Machine-learning estimates, not calculations

Task: estimate the surrogate r2SCAN+rVV10 result for an orthorhombic lead bromide (001)/rhombohedral gallium fluoride (01-12) stack.
Answer: work of separation 0.3 J/m²

Task: estimate the surrogate r2SCAN+rVV10 result for the lanthanum(001)/Zr-terminated zirconium tin carbide (0001) interface (remark: this method has passed no lab check, and failed one on pairs that react).
Answer: work of separation 2.3 J/m²